Estimates, from a fitted model

Columns: ML-estimated thermal conductivity [W/(m K)]; ML-estimated formation enthalpy [eV per atom]; ML-estimated CTE [10⁻⁶/K]
Sc2Sn2O7 = 3.26 -2.9 8.3
Nb4GeTe4 = 1.21 -0.53 11.9
Ba0.2La0.001F2.8 = 1.25 -0.9 31.4
GeSePd = 3.55 -0.49 11.8
SmSbPd = 1.99 -1.2 12.7
TiZnSb = 13.3 -0.42 13.2
FeSi2HO6 = 5.8 -2.4 7.8
In0.8B0.2As = 4.59 -0.15 6.0